Estimates for ideal, clean interfaces

According to surrogate r2SCAN+rVV10, the orthorhombic VB(010)/cubic GaP(100) interface (remark: this method failed a lab check: work of separation) has a W_sep of 3.57 J/m².
At the surrogate r2SCAN+rVV10 level, the tetragonal Ta3B2(100)/hexagonal Mg(10-11) interface shows a W_sep of 2.63 J/m².